ML-r2SCAN gives Y6Bi17RhO36 (space group P1, triclinic) an optical dielectric constant calculated with r2SCAN of 5.30.
ML-r2SCAN predicts that Ba2CeHfRu2O10 (space group C2/m, monoclinic) has a conduction-band effective mass of 10.1 mₑ.